Surrogate-model predictions for materials that may not exist (not first-principles results):

1. Rb7InBr4F4 [R3m]: ML-DFT (r2SCAN) (remark: without LO-TO splitting) top optical phonon 269 cm⁻¹
2. Li₆Nb₂O₁₁Ti₂ [P4̄, tetragonal]: ML-DFT (r2SCAN) (remark: without LO-TO splitting) top optical phonon 751 cm⁻¹
3. GaPtSe [P2₁/c, monoclinic]: ML-DFT (r2SCAN) (remark: without LO-TO splitting) top optical phonon 274 cm⁻¹
4. BeSe [F-43m]: ML-DFT (r2SCAN) (remark: without LO-TO splitting) top optical phonon 518 cm⁻¹
5. La₂Ni₅Zn₅ [Pmmm, orthorhombic]: ML-DFT (r2SCAN) (remark: without LO-TO splitting) top optical phonon 261 cm⁻¹
6. PScTa [Pnma, orthorhombic]: ML-DFT (r2SCAN) (remark: without LO-TO splitting) top optical phonon 370 cm⁻¹
7. AsBO₆Si [P2₁, monoclinic]: ML-r2SCAN+U (remark: without LO-TO splitting) top optical phonon 1271 cm⁻¹
8. K₂MoO₈Sb [Cmmm, orthorhombic]: ML-r2SCAN+U (remark: without LO-TO splitting) top optical phonon 902 cm⁻¹
9. B₂CdMg₂O₆ [Pma2, orthorhombic]: ML-DFT (r2SCAN) (remark: without LO-TO splitting) top optical phonon 1354 cm⁻¹
10. Ag₂Mn₂O₆Sn [C2/m, monoclinic]: ML-DFT (r2SCAN) (remark: without LO-TO splitting) top optical phonon 634 cm⁻¹
11. Ba3GeSe5 [I4/mcm]: ML-r2SCAN+rVV10 (remark: without LO-TO splitting) top optical phonon 302 cm⁻¹
12. C₂Cr₃Fe₃Ga₂ [P1̄, triclinic]: ML-DFT (r2SCAN) (remark: without LO-TO splitting) top optical phonon 718 cm⁻¹